compound & space group & functional & spin splitting ΔEVB [meV] \\
\hline
orthorhombic TlBr2Cl & Pnna & ML-r2SCAN+SOC & 0.0 \\